# Values estimated by a neural network for real and hypothetical materials (not simulated directly)

MnCrCl6 in C2 | ML-r2SCAN+U+rVV10 | average electron effective mass 4.2 m₀
Rb2PdBr6 in Fm-3m | ML-r2SCAN+rVV10 | average electron effective mass 0.41 m₀
InPtZrLi in F-43m | ML-r2SCAN+rVV10 | average electron effective mass 1.43 m₀
HfAl2CaO6 in Pnnm | ML-r2SCAN | average electron effective mass 1.49 m₀
YGdBr3 in C2/m | ML-r2SCAN+rVV10 | average electron effective mass 3.0 m₀
PaK2F6 in P-31m | ML-r2SCAN | average electron effective mass 18.5 m₀
NaHI2 in I4/mcm | ML-r2SCAN+rVV10 | average electron effective mass 0.41 m₀
CoFe2CrMn2Fr3F18 in P-1 | ML-r2SCAN+U | average electron effective mass 13.8 m₀
MnRbNaTe2 in P3m1 | ML-r2SCAN+rVV10 | average electron effective mass 2.70 m₀
TbCu3(CN)6·3H2O in P63/mcm | ML-r2SCAN+rVV10 | average electron effective mass 0.91 m₀
CeSe2Br2 in C2/m | ML-r2SCAN+rVV10 | average electron effective mass 32 m₀
Al6C5 in C2/m | ML-r2SCAN | average electron effective mass 0.39 m₀
BiO2F3 in P21/m | ML-r2SCAN+rVV10 | average electron effective mass 6.2 m₀
Mo4V8Ga3S24 in P1 | ML-r2SCAN, without spin-orbit coupling, over all directions | average electron effective mass 8.2 m₀
Mn3CuF8 in C2/m | ML-r2SCAN+U | average electron effective mass 5.7 m₀
FeAuPoO6 in C2 | ML-r2SCAN+U | average electron effective mass 0.59 m₀
Ni2FeF6 in C2/c | ML-r2SCAN+U | average electron effective mass 10.0 m₀
MnCa5S6 in C2/m | ML-r2SCAN+U | average electron effective mass 0.56 m₀
K2Ga2O(OH)6 in Aea2 | ML-r2SCAN | average electron effective mass 0.46 m₀
Re2H23C24N3O9 in C2/m | ML-r2SCAN+rVV10 | average electron effective mass 11.7 m₀
BaSmAlO4 in P1 | ML-r2SCAN | average electron effective mass 1.10 m₀
Si14H20N2O10 in P-1 | ML-r2SCAN+rVV10 | average electron effective mass 2.65 m₀
ordered InAs0.125P0.875 in F-43m | ML-r2SCAN | average electron effective mass 0.072 m₀
Ta2Ba2O7 in C2/m | ML-r2SCAN | average electron effective mass 0.59 m₀
Cu4N5F3 in P1 | ML-r2SCAN+U | average electron effective mass 2.69 m₀
Ga3ZrO6 in P21/c | ML-r2SCAN | average electron effective mass 1.29 m₀
MoCaNaF6 in P-31c | ML-r2SCAN+U | average electron effective mass 1.08 m₀
C10H10N8 in P21/c | ML-r2SCAN+rVV10 | average electron effective mass 4.5 m₀
Na4ZrO4 in P-1 | ML-r2SCAN | average electron effective mass 0.52 m₀
ScMnV7Mo3O27 in P4bm | ML-r2SCAN+U | average electron effective mass 5.4 m₀
Cs2NaZrCl6 in Fm-3m | ML-r2SCAN+rVV10 | average electron effective mass 4.1 m₀
Cd2NiF8 in P-1 | ML-r2SCAN | average electron effective mass 5.4 m₀